Surrogate-model predictions

bixbyite In2O3, phosphorus-vacancy pair (P_{O}–V_{In}) by ML-predicted HSE06 (remark: shallow levels aren't counted) → (0/+) charge transition level above the VBM 2.46 eV